Zr3Ni2Ga4 (space group C2/m) / ML-r²SCAN / minimum unscreened ħω_p over polarizations 2.36 eV
La2Rh3IrSn4 (space group P-4m2) / ML-r²SCAN / minimum unscreened ħω_p over polarizations 2.30 eV
Zn5Ir2Os (space group I4/mmm, #139) / ML-r²SCAN / minimum unscreened ħω_p over polarizations 3.23 eV
RhMg2Sc (space group P4mm, #99) / ML-r²SCAN / minimum unscreened ħω_p over polarizations 4.17 eV
La8Zn2Sc (space group C2/m, #12) / ML-r²SCAN / minimum unscreened ħω_p over polarizations 2.04 eV
RhWB2 (space group Pnma, #62) / ML-r²SCAN / minimum unscreened ħω_p over polarizations 2.90 eV
Sc11NiZr (space group C2/m, #12) / ML-r²SCAN / minimum unscreened ħω_p over polarizations 1.48 eV
Al2Nb12Ta6DySi16 (space group P21/m, #11) / ML-r²SCAN / minimum unscreened ħω_p over polarizations 2.02 eV